# Properties predicted by machine learning for real and hypothetical materials (not first-principles results)

We ran ML-r2SCAN meta-GGA on the (111) BaZr(BO3)2 surface [F-43m] and found that its surface formation energy is 0.84 J/m^2.
When the (010) MnNi5Al2 surface [Pbam] is calculated with ML-r2SCAN meta-GGA, the surface formation energy is 2.36 J/m^2.
When the (100) Ca2AsO3N surface [P1] is calculated with ML-r2SCAN+rVV10, the surface formation energy is 1.00 J/m^2.
When the (11-20) Ti9Se11 surface [P6_3/m] is calculated with ML-r2SCAN meta-GGA, the surface formation energy is 0.71 J/m^2.
When the (310) Cu7Zn3 surface [C2/m] is calculated with ML-r2SCAN meta-GGA, the surface formation energy is 1.44 J/m^2.
We ran ML-r2SCAN meta-GGA on the (010) Pb2CaUO6 surface [P2_1/c] and found that its surface formation energy is 0.68 J/m^2.
When the (100) ZrGeO4 surface [P-42_1m] is calculated with ML-r2SCAN meta-GGA, the surface formation energy is 0.96 J/m^2.
When the (100) Sr3Sc2O5Se surface [P4/mmm] is calculated with ML-r2SCAN meta-GGA, the surface formation energy is 1.02 J/m^2.
When the (110) ZrAg3In surface [Cmcm] is calculated with ML-r2SCAN meta-GGA, the surface formation energy is 1.20 J/m^2.
We ran ML-r2SCAN meta-GGA on the (100) surface of Fe3Rh4Al [Pmmm] and found that its surface formation energy is 2.20 J/m^2.
When the (011) surface of BaAl3InO9 [P-1] is calculated with ML-r2SCAN meta-GGA, the surface formation energy is 0.94 J/m^2.
When the (150) ZnMnTiO4 surface [Cmcm] is calculated with ML-r2SCAN+U, the surface formation energy is 0.95 J/m^2.